Estimates, from a fitted model

Columns: ML-estimated formation enthalpy [eV atom⁻¹]; ML-estimated bulk modulus [GPa]; ML-estimated modulus of elasticity [GPa]; ML-estimated melting temperature [kelvin]
Y₂Cs₅Br₁₁ = -2.19, 12.5, 16, 1058
Fe₀.₉Co₀.₁N₀.₉₁ = -0.19, 196, 190, 1562
Na₅Ba₂O₆ (P31m, trigonal) = -1.82, 57, 76, 1232
Cu₅Mn₆ = 0.01, 103, 140, 1242
Al₃Ru = -0.53, 130, 200, 1644
Mg3V2S8 = -1.18, 48.1, 63, 1225
Sn₂La₂Se₇ = -1.29, 52, 61, 1276
As₆CsKO₁₀ = -1.56, 23.7, 35, 776
Nd2Hf3N6 = -1.82, 175, 270, 2455
Pt₄Ge = -0.25, 238, 170, 1444
As₃Gd₃O₁₄Si = -2.72, 133, 130, 1661
Sm₀.₇₅La₄.₂₅Pb₃ (P6₃/mcm, hexagonal) = -0.73, 48.3, 64, 1721
potassium tetrasulfide = -0.80, 16.0, 20, 628
BiRb₂I₂Cl₃ = -1.38, 13.4, 18, 788
Mo₇C₃ = -0.13, 314, 370, 2544
TlCs = -0.28, 12.7, 16, 712
NH₄RbF₂ = -1.38, 16.3, 22, 529
Sn₄Ni₁₇ = -0.17, 177, 180, 1436
Ba₂LaC₂O₆F₃ = -3.06, 68, 79, 1331
Mg₂₄Tb₅ = -0.06, 41.3, 53, 975
Mn₂TbRb₃Br₁₀ = -1.80, 16.9, 21, 896
MgLu₆Na₂Si₆O₂₃ = -3.45, 137, 160, 1929
NiMoSr₂S₆ = -1.27, 58, 64, 1299
HgZn₂O₃ = -1.27, 103, 71, 1285
Au₂SnCd = -0.18, 89, 52, 747
In₄Ce = -0.42, 59, 65, 1151
P₃Os₂ = -0.50, 230, 330, 1822
Sr₀.₂₅Cu₀.₇₅AsO₅.₅H₄ = -1.27, 45.1, 64, 766
La₆B₂C₃Cl₃ (P2/m, monoclinic) = -1.25, 72, 100, 1608
SrCa3Ti4O12 (Pm) = -3.45, 175, 250, 2121
Rb₂SbI₃F₂ = -1.65, 13.8, 16, 640
Ba₂Ca₂Cu₀.₅Hg₃.₅O₈.₁₃ (P4/mmm, tetragonal) = -1.87, 73, 76, 1350